Estimated by a model fitted to DFT

compound, space group, system, functional, remark, result
wurtzite GaN, P63mc, vacancy of N next to interstitial Li, ML-estimated HSE06, shallow levels aren't counted, (0/+) defect level above the top of the valence band 2.41 eV
cubic InP, "F-43m, No. 216", substitutional nitrogen on the phosphorus site paired with substitutional gallium on the phosphorus site (N_P–Ga_P), ML-estimated HSE06, -, binding energy of the complex for Ga_P (q = +2) + N_P (q = 0) → (Ga_P-N_P) (q = +2) (positive means attraction) 0.46 eV
C, Fd-3m, Sn on C's site next to Te on C's site, surrogate HSE06, -, binding energy of the complex for Sn_C (q = 0) + Te_C (q = 0) → (Sn_C-Te_C) (q = 0) (positive means attraction) -1.21 eV
zinc-blende GaP, "F-43m, No. 216", nitrogen in an interstitial position paired with substitutional calcium on the gallium site (N_i–Ca_Ga), ML-HSE06, -, binding energy of the complex for E_F at the VBM (positive means attraction) 0.87 eV
alpha-quartz SiO2, P3221, P on Si's site next to S on O's site, surrogate HSE06, -, binding energy of the complex for P_Si (q = -1) + S_O (q = 0) → (P_Si-S_O) (q = -1) (positive means attraction) 1.2 eV
zinc-blende GeSi, -, "substitutional indium on the germanium site paired with substitutional carbon on the silicon site (In_Ge–C_Si), an ordered alloy", estimated HSE06, -, binding energy of the complex for C_Si (q = 0) + In_Ge (q = -1) → (C_Si-In_Ge) (q = -1) (positive means attraction) 0.52 eV
θ-Al2O3, -, cobalt in an interstitial position paired with substitutional lanthanum on the aluminum site (Co_i–La_Al), ML-estimated HSE06, shallow levels aren't counted, (-/0) defect level above the top of the valence band 5.96 eV
c-Si, -, substitutional phosphorus paired with substitutional silver (P_Si–Ag_Si), surrogate HSE06, shallow levels aren't counted, (-/0) defect level above the top of the valence band 0.85 eV
4H-CSi, -, substitutional sulfur on the carbon site paired with substitutional fluorine on the carbon site (S_C–F_C), ML-HSE06, shallow levels aren't counted, (2+/3+) defect level above the top of the valence band 1.85 eV
cubic AsB, "F-43m, No. 216", substitutional strontium on the boron site paired with substitutional silicon on the arsenic site (Sr_B–Si_As), surrogate HSE06, shallow levels aren't counted, (0/+) defect level above the top of the valence band 0.19 eV
monoclinic HfO2, "P21/c, No. 14", substitutional lutetium on the hafnium site paired with substitutional beryllium on the hafnium site (Lu_Hf–Be_Hf), ML-predicted HSE06, shallow levels aren't counted, (3-/-) defect level above the top of the valence band 1.87 eV
zinc-blende CdTe, -, "interstitial cobalt (Co_i) diffusion, charge state +3", surrogate r²SCAN, -, migration barrier 0.76 eV